Surrogate-model predictions

## bixbyite Y2O3, Nb dopant on an Y site paired with interstitial F
ML-predicted HSE06 results
pair binding energy (Nb(Y)^{×} + F(i)′ ⇌ (Nb(Y)–F(i))′, > 0 is attractive): 0.23 eV

## B1 MgO, interstitial Li paired with interstitial Ni
ML-estimated HSE06 results
pair binding energy (Li(i)^{•} + Ni(i)^{×} ⇌ (Li(i)–Ni(i))^{•}, > 0 is attractive): 0.21 eV

## wurtzite ZnO [P63mc], S on O's site next to interstitial Co
ML-estimated HSE06 results
pair binding energy (neutral pair from neutral constituents, > 0 is attractive): 0.01 eV

## diamond cubic Si, F substitutional paired with a Se substitutional
ML-HSE06 results
pair binding energy (neutral pair from neutral constituents, > 0 is attractive): 2.7 eV

## alpha-quartz SiO2 [P3221], interstitial Cu next to interstitial K
estimated HSE06 results
pair binding energy (Cu(i)^{••} + K(i)^{•} ⇌ (Cu(i)–K(i))^{•••}, > 0 is attractive): -1.35 eV

## rutile GeO2 [P42/mnm, tetragonal], I dopant on an O site paired with a Zr dopant on a Ge site
ML-predicted HSE06 results
pair binding energy (I(O)^{•••} + Zr(Ge)^{×} ⇌ (I(O)–Zr(Ge))^{•••}, > 0 is attractive): 0.41 eV

## alpha-Al2O3 [R-3c, rhombohedral], Al vacancy paired with interstitial Cr
ML-HSE06 results
pair binding energy (V(Al)′′′ + Cr(i)^{×} ⇌ (V(Al)–Cr(i))′′′, > 0 is attractive): 0.93 eV

## rutile SnO2 [P42/mnm], Na on Sn's site next to Si on Sn's site
estimated HSE06 results
pair binding energy (Na(Sn)′′ + Si(Sn)^{×} ⇌ (Na(Sn)–Si(Sn))′′, > 0 is attractive): 0.93 eV

## cubic diamond (C), As substitutional paired with interstitial Fe
ML-estimated HSE06 results
pair binding energy (As(C)^{×} + Fe(i)′ ⇌ (As(C)–Fe(i))′, > 0 is attractive): 2.84 eV

## 4H-SiC [P63mc], Ag on Si's site next to interstitial Cu
estimated HSE06 results
pair binding energy (Fermi energy at the conduction band edge, > 0 is attractive): 1.25 eV

## HfO2 [Pca21, orthorhombic], Ag dopant on a Hf site paired with interstitial Li
ML-estimated HSE06 results
pair binding energy (Ag(Hf)′′ + Li(i)^{•} ⇌ (Ag(Hf)–Li(i))′, > 0 is attractive): 1.03 eV

## wurtzite BeO [P63mc], Nb on Be's site next to a vacancy of O
estimated HSE06 results
pair binding energy (Nb(Be)^{••} + V(O)^{••} ⇌ (Nb(Be)–V(O))^{••••}, > 0 is attractive): -1.73 eV

## 2H-WSe2 [P63/mmc, hexagonal], Fe dopant on a W site paired with a S dopant on a Se site
estimated HSE06 results
pair binding energy (Fermi energy at the conduction band edge, > 0 is attractive): 0.03 eV

## diamond-cubic Ge [Fd-3m], interstitial Fe next to interstitial O
ML-HSE06 results
pair binding energy (Fe(i)^{•} + O(i)^{×} ⇌ (Fe(i)–O(i))^{•}, > 0 is attractive): 0.41 eV

## wurtzite AlN [P63mc, hexagonal], Fe dopant on an Al site paired with a N vacancy
ML-HSE06 results
pair binding energy (Fe(Al)′ + V(N)^{•} ⇌ (Fe(Al)–V(N))^{×}, > 0 is attractive): 1.77 eV

## c-BN, Be dopant on a B site paired with an Y dopant on a B site
ML-predicted HSE06 results
pair binding energy (Be(B)′ + Y(B)^{••} ⇌ (Be(B)–Y(B))^{•}, > 0 is attractive): 1.61 eV

## ZB GaAs, P dopant on a Ga site paired with interstitial N
ML-predicted HSE06 results
pair binding energy (Fermi energy at mid-gap, > 0 is attractive): 1.5 eV

## bixbyite In2O3 [Ia-3], La on In's site next to a vacancy of O
estimated HSE06 results
pair binding energy (La(In)^{×} + V(O)^{••} ⇌ (La(In)–V(O))^{••}, > 0 is attractive): 0.1 eV

## β-Ga2O3 [C2/m], As on O's site next to a vacancy of Ga
estimated HSE06 results
pair binding energy (As(O)^{×} + V(Ga)′′′ ⇌ (As(O)–V(Ga))′′′, > 0 is attractive): 1.26 eV

## monoclinic ZrO2 [P21/c, monoclinic], Y dopant on a Zr site paired with interstitial Mn
estimated HSE06 results
pair binding energy (Y(Zr)′ + Mn(i)^{••••} ⇌ (Y(Zr)–Mn(i))^{•••}, > 0 is attractive): 1.05 eV

## InGaZnO4 [P2/m, monoclinic], Re dopant on a Ga site paired with a Ga vacancy, modeled as an ordered alloy
estimated HSE06 results
pair binding energy (Re(Ga)^{•••} + V(Ga)^{×} ⇌ (Re(Ga)–V(Ga))^{•••}, > 0 is attractive): 1.6 eV

## β-Si3N4 [P63/m], Nb on Si's site next to a vacancy of N
ML-estimated HSE06 results
pair binding energy (Nb(Si)^{•} + V(N)^{•} ⇌ (Nb(Si)–V(N))^{••}, > 0 is attractive): 0.49 eV

## zinc-blende GaSb, Si dopant on a Sb site paired with interstitial Fe
ML-HSE06 results
pair binding energy (Si(Sb)′ + Fe(i)^{×} ⇌ (Si(Sb)–Fe(i))′, > 0 is attractive): 0.12 eV

## 2H-MoS2 [P63/mmc], Cl on S's site next to Si on Mo's site
estimated HSE06 results
pair binding energy (Cl(S)^{•} + Si(Mo)′ ⇌ (Cl(S)–Si(Mo))^{×}, > 0 is attractive): 0.9 eV